formula & symmetry & method & mean electron effective mass [electron masses] \\
\hline
Na2Sc2SiS6 & C2/m & ML-DFT-r2SCAN & 0.90 \\